# Approximate values from a learned model for materials that may not exist (not first-principles results)

Sc₆B₈Te₄Pb₃ [I4/m]
functional: ML-r²SCAN
remark: without LO-TO splitting
highest zone-center phonon: 970 cm-1

Cu₃Rh₃S₈ [R3̄m]
functional: ML-r²SCAN
remark: without LO-TO splitting
highest zone-center phonon: 394 cm-1